Estimates from a network trained on simulations for known or invented materials:

| compound | space group | system | functional | remark | result |
|---|---|---|---|---|---|
| Ba2OSe | P4/nmm | - | ML-G0W0 with spin-orbit coupling | - | estimated bandgap 3.45 eV |
| ZnSn2O5 | Cmcm | Li on Zn's site | ML-r²SCAN with HSE06 band edges | further charges may be stable | E(0/-) - E_VBM 0.98 eV |
| rubidium cerium scandium telluride (Rb3CeSc2Te6) | C2/m | - | ML-r²SCAN and r²SCAN+rVV10 | - | static k value 12.4 |
| amorphous SiO2/HfO2 with an oxide layer of 50% Ca and 50% W, at 3.6×10¹⁴ cations/cm² | - | - | ML-r2SCAN | a learned potential made the glass; this method failed a lab check; the HfO2 is largely crystalline | threshold-voltage change (ΔVTH) -0.493 V |